Formula	Symmetry	System	Functional	Remark	Result
Li6MgCdO5	Cmc21	(110) surface	ML-r2SCAN	-	surface energy σ 0.9 J/m2
glassy (PbO)0.849(La2O3)0.075(GeO2)0.075	-	-	ML-r2SCAN+rVV10	a learned potential made the glass	Young modulus 34 GPa